Approximate values from a learned model for real and hypothetical materials:

[ML-r2SCAN with HSE06 band edges] Ca4Al6O13 (space group I-43m), Cl on O's site (remark: further charges may be stable): trap level Et − Ev (1+/0) = 5.19 eV